Estimates for ideal, clean interfaces

Er(10-10)/Ba₂HfS₄(001) interface; ML-r2SCAN+rVV10 (remark: this method failed a lab check: work of separation); work of separation: 1.2 J/m^2
PtTe(0001)/SrP(10-10) interface; ML-r2SCAN+rVV10 (remark: this method failed a lab check: work of separation); work of separation: 0.9 J/m^2
NiB(010)/ScNiSb(110) interface; ML-r2SCAN+rVV10 (remark: this method failed a lab check: work of separation); work of separation: 2.3 J/m^2
BaMoO₃(100)/hexagonal Co(10-10) interface; ML-r2SCAN+rVV10; work of separation: 2.6 J/m^2
HfIr₃(100)/Bi₂SiO₅(100) interface; ML-r2SCAN+rVV10 (remark: this method failed a lab check: work of separation); work of separation: 3.3 J/m^2
Co₂MnSn(100)/BaF₂(110) interface; ML-r2SCAN+rVV10 (remark: this method failed a lab check: work of separation); work of separation: 0.7 J/m^2
Sr₄As₂O(001)/SiO₂(001) [I-42d] interface; ML-r2SCAN+rVV10; work of separation: 2.7 J/m^2
KI(110)/Ba₂NF(01-12) interface; ML-r2SCAN+rVV10; work of separation: 0.3 J/m^2
I4/mcm CoSn2(101) on Fm-3m Rh(111); ML-r2SCAN+rVV10; work of separation: 3.2 J/m^2
SiO₂(101) [I-42d]/OsP₂(010) interface; ML-r2SCAN+rVV10; work of separation: 1.9 J/m^2
Mo₂B(001)/Al(110) interface; ML-r2SCAN+rVV10; work of separation: 3.7 J/m^2
fcc Co(100)/TiSi₂(010) [Cmcm] interface; ML-r2SCAN+rVV10; work of separation: 5.8 J/m^2
R-3m LiPb(01-12) on Cmc21 Si2N2O(010); ML-r2SCAN+rVV10 (remark: this method failed a lab check: work of separation); work of separation: 1.8 J/m^2
Au(100)/HfPdSn(100) interface; ML-r2SCAN+rVV10 (remark: this method failed a lab check: work of separation); work of separation: 2.9 J/m^2
HfSi(001)/HoTl(110) interface; ML-r2SCAN+rVV10; work of separation: 2.3 J/m^2
Fm-3m Pd(100) on I41/amd YSi2(103); ML-r2SCAN+rVV10; work of separation: 4.5 J/m^2
I4/m Ta4N5(001) on P-3m1 PdTe2(0001); ML-r2SCAN+rVV10; work of separation: 1.3 J/m^2
P4/mbm Ta3B2(110) on P6/mmm ZrB2(10-11); ML-r2SCAN+rVV10; work of separation: 4.9 J/m^2
WN(10-10)/Ta₂O₅(100) interface; ML-r2SCAN+rVV10 (remark: this method failed a lab check: work of separation); work of separation: 1 J/m^2
P21/m TaSe3(10-2) on P4/mmm MnPd(110); ML-r2SCAN+rVV10; work of separation: 1.4 J/m^2
Ta₂N(0001)/Mg(10-10) interface; ML-r2SCAN+rVV10; work of separation: 3.1 J/m^2
TaN(10-10) [P-62m]/LaScO₃(001) interface; ML-r2SCAN+rVV10 (remark: this method failed a lab check: work of separation); work of separation: 2.4 J/m^2
Fm-3m Co2FeAl(111) on I4/mmm Sr2ZnN2(110); ML-r2SCAN+rVV10 (remark: this method failed a lab check: work of separation); work of separation: 2.3 J/m^2
FeNi₃(110)/Nb₅Ge₃(110) interface; ML-r2SCAN+rVV10; work of separation: 4.9 J/m^2